Crystal & Space group & Functional & Single-crystal elastic constant C66 [GPa] \\
\hline
Cd$_{2}$Ge$_{2}$Sb$_{3}$P & #5 & ML-r²SCAN+rVV10 & 33 \\
Li$_{15}$MgCu$_{8}$Sn$_{8}$ & #58 & ML-r²SCAN & 43 \\
SnTe$_{4}$ & #124 & ML-r²SCAN+rVV10 & 25 \\
SrZnSiH$_{6}$N$_{4}$O$_{4}$ & #6 & ML-r²SCAN+rVV10 & 19 \\
Ba$_{4}$CaAu$_{2}$O$_{8}$ & #5 & ML-r²SCAN & 43 \\
Ag2CuCrF6 & P-1 & ML-r²SCAN & 20 \\
K$_{2}$CuCl$_{4}$ & #62 & ML-r²SCAN+rVV10 & 6 \\
PuSbV & #129 & ML-r²SCAN+rVV10 & 58 \\
Zr$_{4}$Cu$_{2}$In$_{5}$ & #10 & ML-r²SCAN & 63 \\
Mg$_{6}$RhCu$_{5}$ & #65 & ML-r²SCAN & 18 \\
MoTiNbAu & #131 & ML-r²SCAN & 66 \\
Pt$_{2}$Ag$_{2}$Sb & #139 & ML-r²SCAN & 33 \\
lithium nitrate & Pnma, No. 62 & ML-r²SCAN & 24 \\
PVW$_{2}$S$_{8}$ & #3 & ML-r²SCAN+rVV10 & 33 \\
Zn$_{3}$Pd$_{2}$Au$_{3}$ & #115 & ML-r²SCAN & 42 \\
Sc2RuSn2 & C2/m & ML-r²SCAN & 41 \\